crystal & symmetry & functional & σ$_{abs}$/V for a small spherical nanoparticle in water at λ = 400–700 nm [μm²/μm³] \\
\hline
ZrSe & Pnma & ML-r2SCAN & 17 \\
Mg4Au3Ge & P4/mmm & ML-r2SCAN & 11 \\
WPd$_{12}$Al$_{3}$ & P4/mmm & ML-r2SCAN & 12 \\
FrEuH3 & Pm-3m & ML-r2SCAN & 5.8 \\
MgPd6V5 & Cmmm & ML-r2SCAN & 13 \\
Ca2Co5SiB2 & P4/mbm & ML-r2SCAN & 16 \\
Y$_{2}$Pt$_{4}$GeSi$_{3}$ & P$\bar{4}$m2 & ML-r2SCAN & 21 \\
Sr$_{9}$NiP$_{35}$Pd$_{3}$ & Immm & ML-r2SCAN & 7.5 \\
La$_{3}$Mg$_{3}$In$_{8}$Ge$_{5}$Pt$_{3}$ & Immm & ML-r2SCAN & 12 \\
YNi3Cu9 & C2/m & ML-r2SCAN & 17 \\
RhCu$_{2}$Pd$_{3}$ & Cmmm & ML-r2SCAN & 15 \\
RhAu$_{3}$Ba$_{4}$ & P4/mmm & ML-r2SCAN & 27 \\
Ni$_{2}$BiSb & P$\bar{6}$m2 & ML-r2SCAN & 17 \\
Ti$_{2}$NiCuAu$_{2}$Al$_{2}$ & P$\bar{4}$m2 & ML-r2SCAN & 12 \\
Rh$_{2}$InGa$_{2}$ & Cmc2$_{1}$ & ML-r2SCAN & 17 \\
HoSc$_{6}$Ta$_{4}$Zn$_{4}$C$_{6}$ & Pbam & ML-r2SCAN & 17 \\